Surrogate-model predictions

sinoite (Si2N2O), S-on-O substitution and substitutional Re on the Si site side by side / ML-HSE06 / association energy for Re_Si(-2) + S_O(0) → Re_Si–S_O(-2) 1.19 eV
silicon, extra, interstitial Mn atom beside a H atom at an interstitial site / estimated HSE06 / charge-neutral pair binding energy 2.22 eV
diamond-cubic Ge [Fd-3m], Ga replacing a Ge atom paired with a Na atom at an interstitial site / ML-HSE06 / binding energy (positive if they attract) (between neutral defects) 1.15 eV
wurtzite gallium nitride, complex of gallium-site calcium and vanadium at an interstitial site / estimated HSE06 hybrid DFT / E_bind (neutral pair from neutral constituents, isolated defects minus complex) 3.37 eV
zinc-blende GaAs, niobium atom occupying a gallium site beside a Cu_Ga substitution / ML-estimated HSE06 / complex binding energy for total charge -1 0.67 eV
HfO2 [Pca21], F on O's site next to Lu on Hf's site / ML-predicted HSE06 / energy released by the reaction F_O(-1) + Lu_Hf(-1) → F_O–Lu_Hf(-2) 0.22 eV
β-Ga2O3 [C2/m], Sn substituting for Ga next to interstitial Li / estimated HSE06 / binding energy when E_F lies at the host's own trapped hole's level -0.39 eV
rutile GeO2, Be replacing a Ge atom paired with Hf on the Ge site / surrogate HSE06 / binding energy of the complex formed via Be_Ge(-1) + Hf_Ge(0) → Be_Ge–Hf_Ge(-1) 0.37 eV
bixbyite In2O3, B_In-Ti_In pair / estimated HSE06 / energy released by the reaction B_In(0) + Ti_In(+1) → B_In–Ti_In(+1) 0.15 eV
α-quartz SiO2 [P3221], Li interstitial and interstitial N side by side / ML-estimated HSE06 / binding energy when E_F lies at the conduction band's bottom 0.13 eV
monoclinic ZrO2 [P21/c], Be atom occupying a Zr site paired with a Si_O substitution / ML-HSE06 / binding energy of the complex formed via Be_Zr(-2) + Si_O(0) → Be_Zr–Si_O(-2) 1.74 eV
Hf0.5Zr0.5O2 in hafnia's polar orthorhombic form, with Hf and Zr in alternate (001) planes, Fe at an interstitial site adjacent to Ag occupying one Zr site / surrogate HSE06 / pair binding energy for a Fermi level at the host's own trapped hole's level 0.87 eV
cubic BN, first-neighbour pair formed by Na substituting for B and a single N vacancy / surrogate HSE06 / binding energy (positive if they attract) (Na_B(0) + v_N(+2) → Na_B–v_N(+2)) 5 eV
c-BAs, P on the B sublattice as a nearest neighbour of Ba on the B sublattice / ML-predicted HSE06 / binding energy when E_F lies at the conduction band's bottom 0.3 eV
InGaZnO4 [P2/m], 1NN complex of Sn occupying one Ga site with the Mg_Ga substitutional defect, an ordered alloy / ML-HSE06 / binding energy of the pair in charge state 0 0.45 eV
θ-Al2O3, Zn at a site normally held by Al directly beside one Zr atom in place of a host Al atom / ML-HSE06 / pair binding energy (Zn_Al(0) + Zr_Al(+1) → Zn_Al–Zr_Al(+1)) 0.18 eV